C18H18OSi (space group P2_1, no. 4) by ML-r2SCAN+SOC → r2SCAN gap with the coupling 3.17 eV
C11H21O2As (space group P-1, no. 2) by ML-r2SCAN+SOC → r2SCAN gap with the coupling 4.37 eV
BiIn2AlS6 (space group C2/c) by ML-r2SCAN+SOC → r2SCAN gap with the coupling 1.62 eV
CuSiO3 (space group I41/a) by ML-r2SCAN+SOC → r2SCAN gap with the coupling 1.89 eV
Ca2AlSbSe5 (space group Cmc21) by ML-r2SCAN+SOC → r2SCAN gap with the coupling 1.49 eV
BTeH16C10S5 (space group P-1) by ML-r2SCAN+SOC → r2SCAN gap with the coupling 1.02 eV
MnSiO2Se (space group I4mm) by ML-r2SCAN+SOC → r2SCAN gap with the coupling 2.17 eV
GdSe2Br2 (space group C2/m, no. 12) by ML-r2SCAN+SOC → r2SCAN gap with the coupling 1.07 eV
Sr3SiH2 (space group Cmcm, no. 63) by ML-r2SCAN+SOC → r2SCAN gap with the coupling 0.50 eV
Li8Mn7PbF40 (space group P-1, no. 2) by ML-r2SCAN+SOC → r2SCAN gap with the coupling 2.47 eV
Zn2GeF6 (space group P2_1/c, no. 14) by ML-r2SCAN+SOC → r2SCAN gap with the coupling 4.29 eV
Rb4SnGeSe6 (space group P1) by ML-r2SCAN+SOC → r2SCAN gap with the coupling 2.05 eV
SrYCuSe2Te (space group Cmcm, no. 63) by ML-r2SCAN+SOC → r2SCAN gap with the coupling 0.96 eV
K6In3Br4Cl8F3 (space group Cmm2, no. 35) by ML-r2SCAN+SOC → r2SCAN gap with the coupling 3.47 eV
CsK2RbN4O12 (space group C2/c, no. 15) by ML-r2SCAN+SOC → r2SCAN gap with the coupling 3.81 eV
Cs4AuI2Br (space group P2/m, no. 10) by ML-r2SCAN+SOC → r2SCAN gap with the coupling 3.57 eV